HfRuP2 [Immm] | ML-r2SCAN | lowest plasma frequency 2.58 eV
Sn3Au8Sr2K [C2/m] | ML-r2SCAN | lowest plasma frequency 2.41 eV
Ga2Fe3Pd4 [C2/m] | ML-r2SCAN | lowest plasma frequency 4.51 eV
Rh3CaPd [P42/mmc] | ML-r2SCAN | lowest plasma frequency 3.29 eV
Tm2Sc3In4Sn4 [I4] | ML-r2SCAN | lowest plasma frequency 3.10 eV
W2FeAl2Si4 [I4/mmm] | ML-r2SCAN | lowest plasma frequency 1.58 eV
GdSc6Al3Fe3Si6 [P-6] | ML-r2SCAN | lowest plasma frequency 1.15 eV
Ti4C2SeAs [P-6m2] | ML-r2SCAN | lowest plasma frequency 2.56 eV
In3Ta9SiAs2 [P-3m1] | ML-r2SCAN | lowest plasma frequency 2.25 eV
Rh2NiLa3 [P4/mmm] | ML-r2SCAN | lowest plasma frequency 3.62 eV
Rh3ZnAl2Ca3 [Imma] | ML-r2SCAN | lowest plasma frequency 2.84 eV
Rh4BaSbAs2 [P4/mmm] | ML-r2SCAN | lowest plasma frequency 2.35 eV
Pt12Fe3Mn [P4/mmm] | ML-r2SCAN | lowest plasma frequency 4.27 eV
CdNd2Sb [Amm2] | ML-r2SCAN | lowest plasma frequency 1.78 eV
Pd4CoRh3Sr2 [P-4m2] | ML-r2SCAN | lowest plasma frequency 2.47 eV
Hf6IrIn [Amm2] | ML-r2SCAN | lowest plasma frequency 2.00 eV
Co2NiSb6 [P-31m] | ML-r2SCAN | lowest plasma frequency 3.30 eV
GaCuNd [P-62m] | ML-r2SCAN | lowest plasma frequency 2.64 eV
Pb6SrCa [R-3m] | ML-r2SCAN | lowest plasma frequency 4.66 eV
Zn3Mn6Ca3Ge4 [Pmn21] | ML-r2SCAN | lowest plasma frequency 0.81 eV
RhNi2La4 [Fdd2] | ML-r2SCAN | lowest plasma frequency 1.82 eV
Zn5Au2Ba5 [C2/m] | ML-r2SCAN | lowest plasma frequency 2.41 eV
Tc3NiP4 [Pm] | ML-r2SCAN | lowest plasma frequency 1.87 eV
MgInBa6 [I4/mmm] | ML-r2SCAN | lowest plasma frequency 1.13 eV
Hf6C4As [Cmcm] | ML-r2SCAN | lowest plasma frequency 1.81 eV
Pd7Cu4Ga [P-3m1] | ML-r2SCAN | lowest plasma frequency 4.16 eV
Y5Si6Ni6 [P4/nmm] | ML-r2SCAN | lowest plasma frequency 1.92 eV
Ag7Ti3 [C2/m] | ML-r2SCAN | lowest plasma frequency 2.39 eV
Co5Ag6Ta [Cmmm] | ML-r2SCAN | lowest plasma frequency 2.57 eV
Ti2CuZn3 [Pmm2] | ML-r2SCAN | lowest plasma frequency 2.06 eV
Al8Fe4Y [Cmmm] | ML-r2SCAN | lowest plasma frequency 2.73 eV
Y20Te2C10Se3S5 [P1] | ML-r2SCAN | lowest plasma frequency 0.57 eV